Compound	Space group	Functional	Predicted bandgap energy [eV]
TaCrS₄	No. 12	ML-DFT-HSE06	0.71
CsAlTaO₃F₃	No. 46	ML-DFT-HSE06	6.26
NiAlH₂	No. 63	ML-DD-RSH-CAM with spin-orbit coupling	0.90
BaSrAl6H6IrRu3	P4/nmm	ML-evGW0	0.48